Machine-learning estimates, not calculations

ML-DFT-HSE06 run on β-Ga2O3, In-Ag pair (In_Ga–Ag_Ga) (remark: shallow levels aren't counted) finished: (1+/0) thermodynamic transition level above the valence band edge = 0.63 eV
ML-DFT-HSE06 run on monoclinic HfO2 [P21/c, monoclinic], Fe-C pair (Fe_i–C_Hf) (remark: shallow levels aren't counted) finished: (3+/2+) thermodynamic transition level above the valence band edge = 1.7 eV
ML-DFT-HSE06 run on HfZrO4 [Pc], As on O's site next to La on Zr's site, an ordered alloy (remark: shallow levels aren't counted) finished: (0/2-) thermodynamic transition level above the valence band edge = 2.83 eV
ML-DFT-HSE06 run on zinc-blende GaSb [F-43m, cubic], Fe-Cl pair (Fe_i–Cl_Sb) (remark: shallow levels aren't counted) finished: (2+/1+) thermodynamic transition level above the valence band edge = 0.31 eV
estimated DFT-HSE06 run on wurtzite GaN, Ga-P pair (Ga_i–P_Ga) (remark: shallow levels aren't counted) finished: (3+/1+) thermodynamic transition level above the valence band edge = 1.99 eV
ML-estimated DFT-HSE06 run on 4H-SiC [P63mc], Co on C's site next to O on C's site (remark: shallow levels aren't counted) finished: (0/1-) thermodynamic transition level above the valence band edge = 2.47 eV
ML-predicted DFT-HSE06 run on InGaZnO4 [P2/m, monoclinic], La-Be pair (La_Zn–Be_Zn), ordered alloy structure (remark: shallow levels aren't counted) finished: (2+/1+) thermodynamic transition level above the valence band edge = 0.02 eV
ML-DFT-HSE06 run on diamond cubic Si [Fd-3m], O on Si's site next to Te on Si's site (remark: shallow levels aren't counted) finished: (1+/0) thermodynamic transition level above the valence band edge = 0.83 eV
ML-estimated DFT-HSE06 run on alpha-quartz SiO2 [P3221], Ge on Si's site next to interstitial Be (remark: shallow levels aren't counted) finished: (0/2-) thermodynamic transition level above the valence band edge = 7.52 eV
estimated DFT-HSE06 run on hexagonal La2O3, Cr-Ca pair (Cr_i–Ca_La) (remark: shallow levels aren't counted) finished: (2-/3-) thermodynamic transition level above the valence band edge = 5.26 eV
surrogate DFT-HSE06 run on wurtzite AlN [P63mc, hexagonal], Se-Cd pair (Se_N–Cd_Al) (remark: shallow levels aren't counted) finished: (4+/2+) thermodynamic transition level above the valence band edge = 0.14 eV
ML-estimated DFT-HSE06 run on h-BN [P63/mmc], Zn on B's site next to a vacancy of B (remark: shallow levels aren't counted) finished: (1-/2-) thermodynamic transition level above the valence band edge = 3.36 eV
ML-estimated DFT-HSE06 run on rock-salt MgO, In-Al pair (In_Mg–Al_Mg) (remark: shallow levels aren't counted) finished: (2+/1+) thermodynamic transition level above the valence band edge = 5.63 eV
surrogate DFT-HSE06 run on alpha-Al2O3 [R-3c, rhombohedral], Na-Al pair (Na_i–Al_O) (remark: shallow levels aren't counted) finished: (4+/2+) thermodynamic transition level above the valence band edge = 3.25 eV
estimated DFT-HSE06 run on cubic CdTe, Cr-Cl pair (Cr_i–Cl_Te) (remark: shallow levels aren't counted) finished: (1+/0) thermodynamic transition level above the valence band edge = 1.5 eV
surrogate DFT-HSE06 run on bixbyite In2O3, I-Ge pair (I_O–Ge_In) (remark: shallow levels aren't counted) finished: (4+/2+) thermodynamic transition level above the valence band edge = 0.28 eV